# Learned estimates of DFT results for materials that may not exist (not calculations)

| Formula | Space group | System | Method | Remark | Result |
|---|---|---|---|---|---|
| AlAs(110)–TaC interface | - | - | ML-r2SCAN | - | interface energy E_int 1.4 J/m^2 |
| amorphous Si46Ge5Te44Se5 | - | - | ML-r2SCAN+D3 | a learned potential made the glass | formation energy per atom 0.0 eV per atom |
| orthorhombic RbMoF6(0 1 3) | Immm | - | ML-r2SCAN+U | - | valence band maximum below the vacuum level 6.5 eV |
| GaAs/InAlAs (31.25% In) heterostructure (substrate: In0.0625Ga0.9375As(001)) | - | - | ML-HSE06+SOC | this method failed a lab check | electron barrier from GaAs into In0.3125Al0.6875As 0.3 eV |
| a-Ho0.7Hf0.3O1.65–single-layer MoSe2 interface | - | - | ML-r2SCAN with hybrid band edges | a learned potential made the glass; this method failed a lab check; 4f levels left out | conduction band offset (CBO, Ho0.7Hf0.3O1.65 relative to MoSe2) 2.8 eV |
| monoclinic Bi2Ge2O7(1 0 -2) | P21/c | - | ML-r2SCAN | - | valence band maximum below the vacuum level 5.7 eV |
| NaNO3(10-11) (R-3c)/GaAs(110) (F-43m) stack, coincidence cell 3 | - | - | ML-r2SCAN+rVV10 with HSE06 band edges | - | hole barrier from NaNO3 into GaAs -3.6 eV |
| LiLa2AgO4 | P4/mmm | N on O's site | ML-HSE06 | further charges may be stable | (+/0) donor level above the valence band 0.8 eV |
| trigonal NiGeF6 | P-31c | - | ML-r2SCAN+U and HSE06 | - | clamped-ion dielectric permittivity ε(∞) 2.3 |
| film of IrF3(0001) (R-3c) on CaSnF6(11-20) (R-3), coincidence cell 2 | - | - | ML-r2SCAN+rVV10 | this method failed a lab check | work of interfacial separation 1.6 J/m^2 |
| orthorhombic Ca2Pd2B | Fdd2 | neutral Ca vacancy (V_{Ca}), Ca-rich | ML-LDA | - | ΔEf 2.1 eV |
| monoclinic C5H9O2N(1 0 -1) | P21/c | from the bulk band edges | ML-r2SCAN | - | valence band maximum below the vacuum level 6.0 eV |
| cubic MgCoRhGe | F-43m | - | ML-r2SCAN | - | shear modulus 72 GPa |
| NiAl(110) deposited on MgSiN2(010) (β-NaFeO2 structure) | - | - | ML-r2SCAN+rVV10 | this method failed a lab check | work of separation (WoS) 1.7 J/m^2 |
| Cr(110) deposited on Zr-terminated SrZrO3(010) (orthorhombic perovskite structure) | - | - | ML-r2SCAN+rVV10 with HSE06 band edges | - | electron barrier height 1.4 eV |
| tetragonal Ca7SiGe9Se20 | P42nm | Se-on-Ge antisite (Se_{Ge}) | ML-r2SCAN+rVV10 with HSE06 band edges | further charges may be stable | (0/−) acceptor level above the valence band 0.8 eV |